Surrogate-model predictions for known or invented materials (not first-principles results)

Calculations on tetragonal In3AgP2Se2 in P-4m2, #115 with ML-HSE06+D3 yield a predicted band gap of 1.0 eV.

With ML-hybrid DFT (HSE06), we obtain for monoclinic GaAl4Si4C4N5 in Pc, #7 a predicted band gap of 4.3 eV.

With ML-hybrid DFT (HSE06), we obtain for orthorhombic BBO in Aea2, #41 a predicted band gap of 6.5 eV.

With ML-GW (G₀W₀@r2SCAN), we obtain for monoclinic Ti5Ba4Si4O22 in C2/m, #12 a predicted band gap of 4.6 eV.

Calculations on monoclinic Sr2TeS in Cm, #8 with ML-hybrid DFT (HSE06) yield a predicted band gap of 2.5 eV.

Calculations on monoclinic Ca2SbMoO6 in P2_1/m, #11 with ML-hybrid DFT (HSE06) yield a predicted band gap of 1.6 eV.

Calculations on monoclinic MoAlO4 in C2/m, #12 with ML-hybrid DFT (HSE06) yield a predicted band gap of 2.1 eV.

Calculations on tetragonal AcYNa2F8 in I-4m2, #119 with ML-hybrid DFT (HSE06) yield a predicted band gap of 9.0 eV.